crystal & method & remark & barrier height Φ_Bn [eV] \\
\hline
CoSn2/Ge(110) Schottky contact & ML-r²SCAN with HSE06 band edges & this method failed a lab check & 0.64 \\
PtBi2/F-terminated diamond(111) Schottky contact & ML-r²SCAN with HSE06 band edges & this method failed a lab check & 0.84 \\
Cr3Si/GaN(000-1) Schottky contact & ML-r²SCAN with HSE06 band edges & this method failed a lab check & 0.61 \\
TaC/GaN(000-1) Schottky contact & ML-r²SCAN with HSE06 band edges & this method failed a lab check & 0.84 \\
CuAl on AlP(001) & ML-r²SCAN with HSE06 band edges & this method failed a lab check & 0.67 \\
PdSn3 on Si(001) & ML-r²SCAN with HSE06 band edges & this method failed a lab check & 0.61 \\
Nb2Se3 on Ge(111) & ML-r²SCAN with HSE06 band edges & this method failed a lab check & 0.53 \\
NbH2/3C-SiC(110) Schottky contact & ML-r²SCAN with HSE06 band edges & this method failed a lab check & 0.56 \\
RhAs/diamond(100) Schottky contact & ML-r²SCAN with HSE06 band edges & this method failed a lab check & 4.43 \\
YRh2/AlN(10-10) Schottky contact & ML-r²SCAN with HSE06 band edges & this method failed a lab check & 3.04 \\
YAs/InGaAs2(001) Schottky contact & ML-r²SCAN with HSE06 band edges & this method failed a lab check & 0.09 \\
WGe2/Si(111) Schottky contact & ML-r²SCAN with HSE06 band edges & this method failed a lab check & 0.56 \\